{"formula": "ScAl2", "sg": "Fd-3m", "xc": "ML-r2SCAN meta-GGA", "formation energy [eV per atom]": -0.52}